Machine-learning estimates, not calculations

| formula | symmetry | system | functional | binding energy (positive if they attract) (Si_Hf(0) + W_Hf(+1) → Si_Hf–W_Hf(+1)) [eV] |
|---|---|---|---|---|
| o-HfO2 | Pca21 | Si_Hf-W_Hf complex | surrogate HSE06 | 0.45 |